Estimated by a model fitted to DFT

zinc-blende ZnS, zinc-site molybdenum next to zinc-site indium by surrogate hybrid DFT (HSE06) (remark: shallow levels aren't counted) => ε(+3/+2) − E_v 0.65 eV
aluminum arsenide (AlAs), arsenic-site fluorine next to arsenic-site fluorine by ML-hybrid DFT (HSE06) => association energy for Fermi level in the middle of the gap (isolated defects minus complex) 1.17 eV
gallium nitride (GaN), iron interstitial defect next to gallium-site beryllium by estimated hybrid DFT (HSE06) (remark: shallow levels aren't counted) => ε(+2/+1) − E_v 0.37 eV
monoclinic zirconia (P2₁/c), zirconium-site strontium next to zirconium-site arsenic by surrogate hybrid DFT (HSE06) => association energy for As(Zr)′′′ + Sr(Zr)′′ -> (As(Zr)–Sr(Zr))′′′′′ (isolated defects minus complex) -0.7 eV
β-silicon carbide, carbon-site magnesium next to silicon-site indium by ML-estimated hybrid DFT (HSE06) => association energy for In(Si)′ + Mg(C)•• -> (In(Si)–Mg(C))• (isolated defects minus complex) 1.96 eV
monoclinic HfO2 (P21/c), Na on Hf's site next to Nb on Hf's site by ML-estimated hybrid DFT (HSE06) => association energy for Na(Hf)× + Nb(Hf)• -> (Na(Hf)–Nb(Hf))• (isolated defects minus complex) 0.23 eV
zinc-blende GaAs (F-43m), In on Ga's site next to interstitial C by ML-estimated hybrid DFT (HSE06) => association energy for In(Ga)× + Cᵢ• -> (In(Ga)–Cᵢ)• (isolated defects minus complex) 0.16 eV
IGZO (InGaZnO₄) (P2/m), oxygen-site silicon next to gallium-site silver, long-range-ordered alloy by ML-predicted hybrid DFT (HSE06) => association energy for Ag(Ga)′′ + Si(O)•• -> (Ag(Ga)–Si(O))× (isolated defects minus complex) 2.61 eV